Estimates, from a fitted model

Each compound, then its ML-estimated total thermal conductivity [W/(m K)]
Ca0.18Fe0.82O = 3.51
Hf3Sb4Pt3 = 2.43
Tl0.98K0.02InTe2.04 = 0.458
Sr9Gd2Er6ZrO23 = 1.39
Ge(Hg2S3)2 = 0.64
BaNa3Co3F11 = 1.67
MgSiN2Yb0.02S0.0045O0.0255 = 18.9
Ca2Nb3FeO11 = 2.05
Ti3Ni3As4 = 4.21
Ni2.9Pd0.1Pb2S2 = 3.28
Co2P3Se5 = 5.8
Mg2Ge0.3Si0.7 = 3.99
RbCoSe = 1.74
CoSrSb (F-43m, No. 216) = 2.33
CS1.8Se0.2 = 3.45
MnLiSb = 4.85
Fe0.6Ni0.4S2 = 5.0
CrAs2 = 6.4
CeSbHf (I4/mmm, No. 139) = 5.4
AgSbSe1.7S0.3 = 0.300
As2CeK3O8 = 1.87
SbH6Se4N = 1.00
Cu3SnO = 20.3
Cd0.67Hg0.33Se = 1.38
EuGd3Mg2P5 = 1.78
KS3 = 1.51
SiS3 = 4.04
Ba3In2TeO5 = 1.71
GaClO = 6.4
KMg4Sb3 = 2.18
Cr2MnSe4 = 2.90
Zr0.86Y0.14O1.926 = 2.25